# Learned estimates of DFT results for known or invented materials (not simulated directly)

crystal, functional, remark, ΔEf [eV/atom]
amorphous Sb55Ge6Te31Se8, ML-r²SCAN+rVV10, a learned potential made the glass, 0.04
amorphous Sn41Zn34N25 oxide, ML-r²SCAN+rVV10, a learned potential made the glass, -1.66